{"compound": "TiNb2Bi", "space_group": "Cmcm", "system": "(100) facet", "method": "ML-r2SCAN", "work function Φ [eV]": 3.95}